Estimated by a model fitted to DFT

[ML-r2SCAN+rVV10] Ru(101̄0) on top of PdSi(101): work of separation = 3.92 J m⁻²
[ML-r2SCAN+rVV10] V₈N(100) on top of SiC(110) (F4̄3m) (remark: this method failed a lab check: work of separation): work of separation = 5.63 J m⁻²